At the ML-HSE06 level, HfTe₂Se₃ in Cc, monoclinic shows a predicted energy gap of 0.9 eV.